Within ML-r²SCAN, MgPt7Si2 in I4/mmm is found to have a reflectivity (650 nm) of 61.3 %.
Mg12Zr15Zn5Co4Rh4 in C2/m was studied in ML-r²SCAN, where its incompressibility K equals 89 GPa.